Neural-network predictions for possibly hypothetical materials.

GaFe3Zn2O8 (R-3m) | ML-r2SCAN+U | mass density: 5.5 g/cm³
Ag9YLa2Sb6 (I4/mmm) | ML-DFT-r2SCAN | mass density: 8.2 g/cm³